Surrogate-model predictions

orthorhombic Nb2B3(010)/hexagonal chromium aluminum carbide (0001) stack
functional: ML-predicted r2SCAN+rVV10
work of separation per unit area: 4.74 J/m²

cubic lithium(100)/orthorhombic YGe3(001) stack
functional: ML-predicted r2SCAN+rVV10
work of separation per unit area: 1.93 J/m²

La(001) on TaSi2(0001) (C40 structure)
functional: ML-predicted r2SCAN+rVV10
remark: this method has passed no lab check, and failed one on pairs that react
interface separation energy: 2.82 J/m²

tetragonal Gd2BiO2(103)/hexagonal Hf5Si3(10-11) stack
functional: ML-predicted r2SCAN+rVV10
work of separation per unit area: 2.28 J/m²

hexagonal rhodium monotelluride (10-11)/trigonal BaMg2As2(0001) stack
functional: ML-predicted r2SCAN+rVV10
remark: this method failed a lab check: work of separation
work of separation per unit area: 1.31 J/m²

cubic FeCo(110)/tetragonal lanthanum oxytelluride (101) stack
functional: ML-predicted r2SCAN+rVV10
remark: this method failed a lab check: work of separation
work of separation per unit area: 0.97 J/m²

hexagonal zirconium(10-11)/cubic iridium(111) stack
functional: ML-predicted r2SCAN+rVV10
work of separation per unit area: 5.67 J/m²

tetragonal TiAlN2(110) [rock salt (100)]/cubic rubidium chloride (100) stack
functional: ML-predicted r2SCAN+rVV10
remark: this method failed a lab check: work of separation
work of separation per unit area: 0.36 J/m²

tetragonal indium(110)/tetragonal hafnium germanate (001) stack
functional: ML-predicted r2SCAN+rVV10
remark: this method failed a lab check: work of separation
work of separation per unit area: 0.46 J/m²

orthorhombic magnesium tetraboride (100)/cubic magnesium silicide (111) stack
functional: ML-predicted r2SCAN+rVV10
work of separation per unit area: 1.29 J/m²

tungsten(111) (Im-3m)/tetragonal Nb3B2(100) stack
functional: ML-predicted r2SCAN+rVV10
work of separation per unit area: 5.65 J/m²

hexagonal zirconium diboride (10-11)/cubic cesium(111) stack
functional: ML-predicted r2SCAN+rVV10
work of separation per unit area: 0.7 J/m²

cubic NbIr3(110)/cubic copper(111) stack
functional: ML-predicted r2SCAN+rVV10
work of separation per unit area: 4.01 J/m²

Fm-3m LiCl(100) on I-42d CuBS2(101)
functional: ML-predicted r2SCAN+rVV10
work of separation per unit area: 0.39 J/m²

Pa-3 PdAs2(100) on P4/mmm CoPt(001)
functional: ML-predicted r2SCAN+rVV10
work of separation per unit area: 3.05 J/m²

monoclinic Pd7Se2(001)/hexagonal hafnium(0001) stack
functional: ML-predicted r2SCAN+rVV10
work of separation per unit area: 4.37 J/m²